Calculated results with some random noise added

approximate HSE06 run on monoclinic HfO2 [P21/c], Si substitutional on Hf complexed with a Cu interstitial defect (remark: some electrons of Si_Hf(-2) may be the host's own) finished: pairing energy (Si_Hf′′ + Cu_i^{•} ⇌ (Si_Hf–Cu_i)′, energy released on pairing) = 1.72 eV